ML-r2SCAN with HSE06 band edges gives MoNi3 in contact with Ge(111) (remark: this method failed a lab check) a Φ_Bn of 0.61 eV.
ML-r2SCAN with HSE06 band edges gives Ti2Pd3 in contact with Si(100), with segregated Ca (remark: this method failed a lab check) a Φ_Bn of 0.39 eV.
ML-r2SCAN with HSE06 band edges gives ZrRuSi in contact with AlN(000-1) (remark: this method failed a lab check) a Φ_Bn of 2.37 eV.
ML-r2SCAN with HSE06 band edges gives ScB12 in contact with InGaAs2(001) (remark: this method failed a lab check) a Φ_Bn of -0.21 eV.
ML-r2SCAN with HSE06 band edges gives CoIn2 in contact with Si(110), with segregated Au (remark: this method failed a lab check) a Φ_Bn of 0.62 eV.
ML-r2SCAN with HSE06 band edges predicts that K in contact with SiGe(100) (remark: this method failed a lab check) has a Φ_Bn of 0.86 eV.
ML-r2SCAN with HSE06 band edges predicts that Ti2N in contact with SiGe(110) (remark: this method failed a lab check) has a Φ_Bn of 0.63 eV.
ML-r2SCAN with HSE06 band edges gives ScCo in contact with diamond(100) (remark: this method failed a lab check) a Φ_Bn of 4.06 eV.
ML-r2SCAN with HSE06 band edges predicts that Rh2Si in contact with 3C-SiC(100) (remark: this method failed a lab check) has a Φ_Bn of 0.71 eV.
ML-r2SCAN with HSE06 band edges predicts that VRh3 in contact with H-terminated diamond(111) (remark: this method failed a lab check) has a Φ_Bn of 4.45 eV.
ML-r2SCAN with HSE06 band edges gives Ti3Rh5 in contact with InP(100) (remark: this method failed a lab check) a Φ_Bn of 0.38 eV.
ML-r2SCAN with HSE06 band edges predicts that V2AlC in contact with AlGaAs2(001) (remark: this method failed a lab check) has a Φ_Bn of 0.78 eV.
ML-r2SCAN with HSE06 band edges predicts that ErS in contact with F-terminated diamond(110) (remark: this method failed a lab check; 4f levels left out) has a Φ_Bn of 0.83 eV.
ML-r2SCAN with HSE06 band edges gives Ni2Ga3 on Si(111) (remark: this method failed a lab check) a Φ_Bn of 0.55 eV.
ML-r2SCAN with HSE06 band edges predicts that ZrRu2 in contact with CdTe(110) (remark: this method failed a lab check) has a Φ_Bn of -0.05 eV.
ML-r2SCAN with HSE06 band edges predicts that TaRh3 in contact with O-terminated diamond(100) (remark: this method failed a lab check) has a Φ_Bn of 3.25 eV.
ML-r2SCAN with HSE06 band edges gives NbNi3 in contact with AlGaN2(0001) (remark: this method failed a lab check) a Φ_Bn of 1.82 eV.
ML-r2SCAN with HSE06 band edges gives CuGa2 in contact with diamond(100) (remark: this method failed a lab check) a Φ_Bn of 4.70 eV.
ML-r2SCAN with HSE06 band edges gives RuZn3 on β-Ga2O3(-201) (remark: this method failed a lab check) a Φ_Bn of 0.49 eV.
ML-r2SCAN with HSE06 band edges predicts that TiIr in contact with diamond(111) (remark: this method failed a lab check) has a Φ_Bn of 4.03 eV.
ML-r2SCAN with HSE06 band edges gives YPt3 on diamond(111) (remark: this method failed a lab check) a Φ_Bn of 4.17 eV.
ML-r2SCAN with HSE06 band edges gives WGe2 in contact with AlGaSb2(001) (remark: this method failed a lab check) a Φ_Bn of 0.47 eV.
ML-r2SCAN with HSE06 band edges predicts that ZrH on 6H-SiC(0001) (remark: this method failed a lab check) has a Φ_Bn of 0.72 eV.
ML-r2SCAN with HSE06 band edges predicts that CuTe in contact with InGaP2(001) (remark: this method failed a lab check) has a Φ_Bn of 0.94 eV.
ML-r2SCAN with HSE06 band edges gives NiAs2 in contact with ZnO(0001) (remark: this method failed a lab check) a Φ_Bn of -0.11 eV.
ML-r2SCAN with HSE06 band edges gives V5Si3 in contact with α-Ga2O3(0001) (remark: this method failed a lab check) a Φ_Bn of 0.31 eV.
ML-r2SCAN with HSE06 band edges predicts that VSn2 in contact with ZnO(10-10) (remark: this method failed a lab check) has a Φ_Bn of -0.13 eV.
ML-r2SCAN with HSE06 band edges gives VIr3 in contact with CdZnTe2(110) (remark: this method failed a lab check) a Φ_Bn of 0.51 eV.
ML-r2SCAN with HSE06 band edges gives La3In in contact with GaN(0001) (remark: this method failed a lab check) a Φ_Bn of 0.63 eV.
ML-r2SCAN with HSE06 band edges gives IrSn2 in contact with 3C-SiC(100) (remark: this method failed a lab check) a Φ_Bn of 0.75 eV.
ML-r2SCAN with HSE06 band edges gives ErZn12 in contact with diamond(111) (remark: this method failed a lab check; 4f levels left out) a Φ_Bn of 4.27 eV.
ML-r2SCAN with HSE06 band edges gives Hf in contact with H-terminated diamond(111) (remark: this method failed a lab check) a Φ_Bn of 4.60 eV.